Machine-learning estimates, not calculations

surrogate HSE06 gives P_i carrying total charge +3 in quartz-type GeO2 a migration energy of 1.55 eV.